## Mg in W at 550 K
ML-r2SCAN results
grain boundary segregation free energy: -0.78 eV

## Mg impurity in Ni at T = 850 K
ML-r2SCAN results
grain boundary segregation free energy: -0.55 eV

## Ge impurity in Cu at T = 500 K
ML-r2SCAN results
grain boundary segregation free energy: -0.39 eV

## Bi impurity in Cu at T = 450 K
ML-r2SCAN results
grain boundary segregation free energy: -1.05 eV

## Ba in Cu at 850 K
ML-r2SCAN results
grain boundary segregation free energy: -2.26 eV

## Cr impurity in Cu at T = 700 K
ML-r2SCAN results
grain boundary segregation free energy: -0.30 eV

## Se in hcp Co at 450 K
ML-r2SCAN results
grain boundary segregation free energy: -0.75 eV

## Ta in Al at 800 K
ML-r2SCAN results
grain boundary segregation free energy: -0.31 eV

## B impurity in Ru at T = 550 K
ML-r2SCAN results
grain boundary segregation free energy: -1.67 eV

## Fe impurity in Mo at T = 600 K
ML-r2SCAN results
grain boundary segregation free energy: -0.63 eV

## Sr in Mo at 550 K
ML-r2SCAN results
grain boundary segregation free energy: -2.24 eV

## B impurity in Al at T = 550 K
ML-r2SCAN results
grain boundary segregation free energy: -0.82 eV

## Ga impurity in Au at T = 900 K
ML-r2SCAN results
grain boundary segregation free energy: -0.29 eV

## Ca impurity in Ti at T = 800 K
ML-r2SCAN results
grain boundary segregation free energy: -0.31 eV

## Na impurity in Al at T = 500 K
ML-r2SCAN results
grain boundary segregation free energy: -0.82 eV

## I impurity in Al at T = 400 K
ML-r2SCAN results
grain boundary segregation free energy: -1.81 eV

## Ru impurity in Au at T = 500 K
ML-r2SCAN results
grain boundary segregation free energy: -0.10 eV

## Mg impurity in Ti at T = 500 K
ML-r2SCAN results
grain boundary segregation free energy: -0.17 eV

## P impurity in Al at T = 500 K
ML-r2SCAN results
grain boundary segregation free energy: -0.60 eV

## Ca in Mo at 850 K
ML-r2SCAN results
grain boundary segregation free energy: -1.44 eV

## Ni in Rh at 400 K
ML-r2SCAN results
grain boundary segregation free energy: -0.20 eV

## Ir impurity in Ti at T = 550 K
ML-r2SCAN results
grain boundary segregation free energy: -0.53 eV

## V impurity in Ti at T = 900 K
ML-r2SCAN results
grain boundary segregation free energy: -0.24 eV

## Nb impurity in Pt at T = 650 K
ML-r2SCAN results
grain boundary segregation free energy: -0.06 eV

## F in Co at 400 K
ML-r2SCAN results
grain boundary segregation free energy: -1.32 eV

## Sc impurity in Ti at T = 550 K
ML-r2SCAN results
grain boundary segregation free energy: -0.12 eV

## H in Ti at 500 K
ML-r2SCAN results
grain boundary segregation free energy: 0.01 eV

## K impurity in Pd at T = 650 K
ML-r2SCAN results
grain boundary segregation free energy: -0.95 eV

## V in hcp Co at 500 K
ML-r2SCAN results
grain boundary segregation free energy: -0.17 eV

## F in Ni at 750 K
ML-r2SCAN results
grain boundary segregation free energy: -1.43 eV

## Ga impurity in Ru at T = 750 K
ML-r2SCAN results
grain boundary segregation free energy: -0.53 eV

## Cd impurity in Al at T = 900 K
ML-r2SCAN results
grain boundary segregation free energy: -0.37 eV